Machine-learning estimates, not calculations

## 3C-silicon carbide, diffusion of Si-site Ba via Si vacancies, -2 charge state
ML-DFT (r2SCAN) results
migration barrier: 4.04 eV

## m-hafnium oxide, Cd–Zr defect pair (Cd_Hf–Zr_Hf)
ML-estimated hybrid DFT (HSE06) results
remark: shallow levels aren't counted
(0/1+) defect level below the bottom of the conduction band: 5.32 eV